Estimated by a model fitted to DFT

Task: estimate the ML-estimated HSE06 result for one Cl atom in place of a host P atom next to Ga substituting for In in zinc-blende InP.
Answer: energy lowering upon pairing, Cl_P(+2) + Ga_In(0) → Cl_P–Ga_In(+2) 0.13 eV

Task: estimate the ML-estimated HSE06 result for As substituting for Si paired with an interstitial Li atom at nearest-neighbour distance in alpha-quartz SiO2 (space group P3221).
Answer: binding energy (positive if they attract) (As_Si(+1) + Li_i(+1) → As_Si–Li_i(+2)) -1.31 eV

Q: What does estimated HSE06 give for the As_Si-Te_Si complex in 4H-SiC (space group P63mc)?
A: The fixed-charge binding energy for As_Si(+1) + Te_Si(+2) → As_Si–Te_Si(+3) is -0.92 eV.

Q: What does estimated HSE06 give for the B_Zn-Ge_In pair in InGaZnO4 (space group P2/m) (an ordered alloy)?
A: The defect-pair binding energy for B_Zn(+1) + Ge_In(+1) → B_Zn–Ge_In(+2) is -0.21 eV.

Task: estimate the ML-estimated HSE06 result for a complex of an arsenic atom occupying an oxygen site and hafnium at a germanium site in rutile GeO2.
Answer: charge-conserving binding energy for As_O(+3) + Hf_Ge(0) → As_O–Hf_Ge(+3) 0.34 eV

Task: estimate the ML-predicted HSE result for Sn on Hf's site next to interstitial vanadium (V, which isn't a vacancy) in monoclinic HfO2 (space group P21/c).
Answer: complex binding energy for Sn(Hf)[0] + vanadiumᵢ[+] ⇌ (Sn(Hf)-vanadiumᵢ)[+] (energy cost of separating the pair) 0.4 eV

Task: estimate the ML-estimated HSE06 result for a complex of an interstitial Co atom and interstitial N at nearest-neighbour separation in fluorite CaF2.
Answer: equilibrium binding energy at mid-gap 1.05 eV

Q: What does ML-HSE06 give for the Ca_Al-Mn_Al pair in wurtzite AlN?
A: The stabilization energy of the pair in Ca_Al(-1) + Mn_Al(+1) → Ca_Al–Mn_Al(0) is 0.84 eV.

Task: estimate the surrogate HSE06 result for a single Zr atom replacing Ga directly beside an interstitial N atom in β-Ga2O3.
Answer: pair binding energy (Zr_Ga(+1) + N_i(-1) → Zr_Ga–N_i(0)) 1.06 eV

Task: estimate the ML-predicted HSE06 result for the Cr_i-Si_i pair in diamond cubic Si (space group Fd-3m).
Answer: binding energy (Fermi level at the valence band's top) 0.32 eV

Task: estimate the surrogate HSE06 result for Cd on In's site next to S on O's site in bixbyite In2O3.
Answer: fixed-charge binding energy for Cd_In(-1) + S_O(+4) → Cd_In–S_O(+3) 2.49 eV

Task: estimate the ML-predicted HSE06 result for a Ta atom occupying a Si site beside Ga substituting for O in hafnon, HfSiO4.
Answer: binding energy (positive if they attract) (Ga_O(-3) + Ta_Si(-1) → Ga_O–Ta_Si(-4)) 0.78 eV

Q: What does estimated HSE06 give for Ta substituting for La next to Ti substituting for La in rhombohedral LaAlO3 (space group R-3c)?
A: The pair binding energy (Ta_La(0) + Ti_La(0) → Ta_La–Ti_La(0)) is 0.54 eV.

Q: What does ML-predicted HSE06 give for the Cu_Zr substitutional defect adjacent to one Fe atom in an interstitial position in Hf0.5Zr0.5O2 in hafnia's polar orthorhombic form, with Hf and Zr in alternate (001) planes?
A: The binding energy of the neutral pair is 5.47 eV.

Q: What does ML-estimated HSE06 give for a complex of Li in place of one Al atom and a H atom at an interstitial site in α-Al2O3?
A: The association energy for Li_Al(+1) + H_i(+1) → Li_Al–H_i(+2) is 0.62 eV.

Task: estimate the surrogate HSE06 result for B on Be's site next to Sr on Be's site in wurtzite BeO.
Answer: binding energy for E_F pinned at the conduction band's bottom 0.15 eV

Q: What does surrogate HSE06 give for Co at an interstitial site paired with one Cu atom in an interstitial position at nearest-neighbour distance in alpha-SnO (space group P4/nmm)?
A: The binding energy (positive if they attract) (Co_i(+2) + Cu_i(+1) → Co_i–Cu_i(+3)) is -0.27 eV.

Q: What does ML-estimated HSE06 give for Al on Cu's site next to Ta on Cu's site in cuprite (Cu2O)?
A: The binding energy (positive if they attract) (between neutral defects) is -0.98 eV.

Q: What does surrogate HSE06 give for Ca substituting for B paired with substitutional Ca on the B sublattice in zinc-blende BN?
A: The energy lowering upon pairing, Ca_B(0) + Ca_B(+1) → Ca_B–Ca_B(+1) is 1.73 eV.

Q: What does estimated HSE06 give for one B atom in place of a host Sn atom as a nearest neighbour of the Cd_Sn substitutional defect in rutile SnO2?
A: The binding energy (positive if they attract) (B_Sn(-1) + Cd_Sn(-2) → B_Sn–Cd_Sn(-3)) is -0.34 eV.

Task: estimate the ML-HSE06 result for the Sb_C-Sn_C pair in C (space group Fd-3m).
Answer: binding energy (positive if they attract) (Sb_C(+1) + Sn_C(0) → Sb_C–Sn_C(+1)) -3.4 eV

Q: What does ML-HSE06 give for an interstitial Zn atom and substitutional P on the Zn site on neighbouring sites in wurtzite ZnO (space group P63mc)?
A: The binding energy (positive if they attract) (P_Zn(+3) + Zn_i(+2) → P_Zn–Zn_i(+5)) is -2.3 eV.

Task: estimate the ML-estimated HSE06 result for a single Zn atom replacing Ge directly beside N occupying one Ge site in germanium.
Answer: equilibrium binding energy at the valence band's top 1.41 eV

Q: What does estimated HSE06 give for the Se_N-Cl_i complex in wurtzite GaN (space group P63mc)?
A: The binding energy (positive if they attract) (Se_N(+1) + Cl_i(+1) → Se_N–Cl_i(+2)) is -0.56 eV.